Machine-learning estimates, not calculations

| compound | space group | system | functional | migration barrier [eV] |
|---|---|---|---|---|
| HfO2 | P21/c | N migration by the interstitial mechanism, monoclinic, charge -1 | estimated DFT-r2SCAN | 1.99 |